amorphous Si66Y34 oxynitride with 38% N by ML-DFT-r2SCAN (remark: a learned potential made the glass) → estimated Eg (with band tails) 3.54 eV
Ba2SrCaBi in P4/mmm by ML-DFT-r2SCAN → Drude plasma energy ħΩ_p 1.81 eV
Rb4Pa3US12 in C2/c by ML-r2SCAN+rVV10 → estimated Eg 1.01 eV
amorphous gallium-arsenic-tellurium (24 at.% Ga, 34 at.% As and 42 at.% Te) by an ML model of a learned potential → ρ 5.10 g/cc
Si3TeS8 in R-3m by ML-r2SCAN+rVV10 → formation energy per atom -0.43 eV/atom
Ti5Sn3–Si (001) interface, with La segregation by ML-r2SCAN with HSE06 band edges (remark: this method failed a lab check) → n-SBH 0.24 eV
Cs3Y2Ni16P12 in P-31m by ML-DFT-r2SCAN → bulk modulus B 72 GPa
ZnCd3Te4 in P-43m, point defect Tm_Zn by ML-DFT-HSE06 (remark: further charges may be stable; 4f levels left out) → transition level ε(+1/0) measured from the VBM 1.71 eV